Machine-learning estimates, not calculations

ML-r2SCAN+rVV10 run on Pm-3m YbIn(100) on Fd-3m LuRh2(111) finished: work of separation = 3.26 J/m2
ML-r2SCAN+rVV10 run on R3m MoS2(0001) on I-42d CdGeAs2(110) finished: work of separation = 0.26 J/m2
ML-r2SCAN+rVV10 run on Co₂Al₉(101) (P2₁/c)/Ni(111) (Fm3̄m) finished: work of separation = 3.93 J/m2
ML-r2SCAN+rVV10 run on RbDyS₂(101̄4) (R3̄m)/CdS(101̄0) (P6₃mc) finished: work of separation = 0.61 J/m2
ML-r2SCAN+rVV10 run on Cu(100) (Fm3̄m)/Sr₂Ge(001) (Pnma) (remark: this method failed a lab check: work of separation) finished: work of separation = 1.64 J/m2
ML-r2SCAN+rVV10 run on orthorhombic perovskite-structured LaGaO₃(100)/Ce(001) interface (remark: this method failed a lab check: a work of adhesion's change between two substrates) finished: work of separation = 2.65 J/m2
ML-r2SCAN+rVV10 run on R-3m Sb(0001) on P213 CoSi(100) finished: work of separation = 1.19 J/m2
ML-r2SCAN+rVV10 run on ZnF₂(101) (P4₂/mnm)/BeSiN₂(100) (Pna2₁) finished: work of separation = 2.76 J/m2
ML-r2SCAN+rVV10 run on YSi(010) (Cmcm)/Ta₂N(101̄0) (P3̄1m) finished: work of separation = 2.47 J/m2
ML-r2SCAN+rVV10 run on P6/mmm YCo5(0001) on Fm-3m PbSe(111) (remark: this method failed a lab check: work of separation) finished: work of separation = 1.74 J/m2
ML-r2SCAN+rVV10 run on TaN(112̄0) (P6̄2m)/MoP₂(111) (Cmc2₁) finished: work of separation = 1.47 J/m2
ML-r2SCAN+rVV10 run on In(001) (I4/mmm)/Na(100) (Im3̄m) finished: work of separation = 0.94 J/m2
ML-r2SCAN+rVV10 run on fluorite-structured NiSi₂(110)/AgMg(110) interface (remark: this method has passed no lab check, and failed one on pairs that react) finished: work of separation = 1.97 J/m2
ML-r2SCAN+rVV10 run on orthorhombic perovskite-structured LaGaO₃(100)/Ta(110) interface (remark: this method failed a lab check: a work of adhesion's change between two substrates) finished: work of separation = 2.9 J/m2
ML-r2SCAN+rVV10 run on PdCoO₂(0001) (R3̄m)/V₆Si₅(010) (Ibam) finished: work of separation = 5.44 J/m2
ML-r2SCAN+rVV10 run on Ti₃SiC₂(0001) (P6₃/mmc)/PdSb₂(100) (Pa3̄) finished: work of separation = 3.04 J/m2